Neural-network predictions for possibly hypothetical materials:

ordered Ga₀.₅Al₀.₅PS₄ (#16); ML-r2SCAN; average LTC at 300 K excluding isotope scattering, from r2SCAN Boltzmann transport calculations: 2.06 W/(m·K)
Mg3CdTe4 (I-42m), temperature: 300; ML-r2SCAN+rVV10; average LTC at 300 K excluding isotope scattering, from r2SCAN Boltzmann transport calculations: 6.3 W/(m·K)
PbThF₆ (#164); ML-r2SCAN; average LTC at 300 K excluding isotope scattering, from r2SCAN Boltzmann transport calculations: 1.30 W/(m·K)
BeNi₇Al₁₆O₃₂ (#8), at 300 K; ML-r2SCAN+U; lattice thermal conductivity without isotope scattering: 14.4 W/(m·K)
ordered K₁.₅Li₁.₅P (#166); ML-r2SCAN; average LTC at 300 K excluding isotope scattering, from r2SCAN Boltzmann transport calculations: 1.46 W/(m·K)
Rb₂BaSiSe₄ (#31), at 300 K; ML-r2SCAN+rVV10; lattice thermal conductivity without isotope scattering: 0.44 W/(m·K)
Co₃Ge₂P₂O₁₆ (#14), at 300 K; ML-r2SCAN+U; lattice thermal conductivity without isotope scattering: 5.9 W/(m·K)
nickel(II) metaphosphate (NiP₂O₆) (#60), at 300 K; ML-r2SCAN+U; lattice thermal conductivity without isotope scattering: 6.3 W/(m·K)